Estimated by a model fitted to DFT

1. R-3m SrUO4(01-12)/I4/mmm Bi2O2Te(101): ML-estimated r2SCAN+rVV10 work of separation (WoS) 0.6 J/m2
2. F-43m Li2AgSb(110) on I-42d AgInS2(110): ML-estimated r2SCAN+rVV10 work of separation (WoS) 0.9 J/m2
3. TiN(001)/YAlO3(100): ML-estimated r2SCAN+rVV10 (remark: this method failed a lab check: a work of adhesion's change between two substrates) interfacial cleavage energy 1.4 J/m2
4. Fm-3m CsH(100)/P42/mnm SnO2(100): ML-estimated r2SCAN+rVV10 work of separation (WoS) 0.6 J/m2
5. Fm-3m HoTe(100)/I41/amd Zr9S2(001): ML-estimated r2SCAN+rVV10 work of separation (WoS) 1.8 J/m2
6. P63/mcm Zr5Si3(10-10)/P4/mbm Nb3Si2(110): ML-estimated r2SCAN+rVV10 work of separation (WoS) 4 J/m2
7. Fm-3m LuS(100)/Fm-3m YB12(111): ML-estimated r2SCAN+rVV10 work of separation (WoS) 3.6 J/m2
8. Fe(110) on B-ended Ta2B(001) (CuAl2 structure): ML-estimated r2SCAN+rVV10 (remark: this method has passed no lab check, and failed one on pairs that react) interfacial cleavage energy 4.9 J/m2
9. Cmcm Hf3AlN(021)/Pnma SnS(100): ML-estimated r2SCAN+rVV10 (remark: this method failed a lab check: work of separation) work of separation (WoS) 2.1 J/m2
10. Fm-3m CoSi2(110)/P-3m1 SnSe2(0001): ML-estimated r2SCAN+rVV10 (remark: this method failed a lab check: work of separation) work of separation (WoS) 1.2 J/m2
11. P63/mmc Tm(0001)/P21/c Ba2TiO4(010): ML-estimated r2SCAN+rVV10 (remark: this method failed a lab check: work of separation) work of separation (WoS) 1.4 J/m2
12. Fm-3m Ag(110)/P63/mmc WSe2(0001): ML-estimated r2SCAN+rVV10 (remark: this method failed a lab check: work of separation) work of separation (WoS) 0.8 J/m2
13. P6/mmm TiB2(0001)/Fd-3m Si(100): ML-estimated r2SCAN+rVV10 (remark: this method failed a lab check: work of separation) work of separation (WoS) 4.1 J/m2
14. Pnma BaH2(001)/Fm-3m HoN(100): ML-estimated r2SCAN+rVV10 work of separation (WoS) 0.8 J/m2
15. Fm-3m HfB12(110)/Fd-3m Ca2Nb2O7(110): ML-estimated r2SCAN+rVV10 (remark: this method failed a lab check: work of separation) work of separation (WoS) 1.7 J/m2
16. Pm-3m AuZn(111)/Fm-3m Co2MnGa(110): ML-estimated r2SCAN+rVV10 work of separation (WoS) 2.7 J/m2
17. Pna21 ZnCl2(110)/F-43m TiCoSb(110): ML-estimated r2SCAN+rVV10 work of separation (WoS) 1 J/m2
18. Pm-3m TmIn3(110)/Fm-3m Ag(100): ML-estimated r2SCAN+rVV10 work of separation (WoS) 1.8 J/m2
19. P63/mmc NiSb(0001)/I41/amd BaCu2O2(100): ML-estimated r2SCAN+rVV10 (remark: this method failed a lab check: work of separation) work of separation (WoS) 1.7 J/m2
20. P-3m1 Sc2C(01-11)/I41/amd Sn(101): ML-estimated r2SCAN+rVV10 work of separation (WoS) 2 J/m2
21. Fm-3m TiN(100)/Pmn21 AgCd2GaS4(100): ML-estimated r2SCAN+rVV10 (remark: this method failed a lab check: work of separation) work of separation (WoS) 0.9 J/m2
22. Pbcn W2C(010)/Pcca BiGaO3(100): ML-estimated r2SCAN+rVV10 (remark: this method failed a lab check: work of separation) work of separation (WoS) 2.9 J/m2
23. I41md NbP(001)/P213 RhSi(100): ML-estimated r2SCAN+rVV10 work of separation (WoS) 4.4 J/m2
24. R-3m CaUO4(01-12)/P4mm BaTiO3(100): ML-estimated r2SCAN+rVV10 work of separation (WoS) 1 J/m2